| Formula | Symmetry | Case | Method | Remark | Result |
|---|---|---|---|---|---|
| NaSbTe₂ | R3̄m, no. 166 | (101̄1) slab, from the bulk band edges | ML-DFT-HSE06 | - | ionization potential 4.6 eV |
| Ac₃Ga₂YO₉ | P3̄m1, no. 164 | (Ga_Y + Y_Ga) defect complex, charge: 0 | ML-DFT-r2SCAN | - | formation energy of a close antisite pair 0.3 eV |
| TiMgZr3Sb6 | P21/m | - | ML-r²SCAN, quasi-harmonic to first order | - | mean linear thermal expansion coefficient at 300 K from r2SCAN 12 ppm/K |
| Rb4Th2(P2Se6)3 | P-1 | Br on Se's site | ML-r²SCAN+rVV10 with HSE06 band edges | further charges may be stable | donor level (1+/0) above Ev 1.2 eV |
| ordered NS₁.₅Se₀.₅ | Cc, no. 9 | (110) slab | ML-r²SCAN+rVV10 | - | γ_surf 0.2 J m⁻² |
| CuGa₂/InAlP₂(110) interface | - | - | ML-DFT-r2SCAN | - | γ_int 0.6 J m⁻² |
| ordered Sr₀.₅Ca₁.₅Sn | Pmc2₁, no. 26 | - | ML-DFT-r2SCAN | - | effective mass of holes 0.5 m0 |
| Bi₂MnRuO₈ | Cmmm, no. 65 | - | ML-r²SCAN+U | - | estimated band gap 0.0 eV |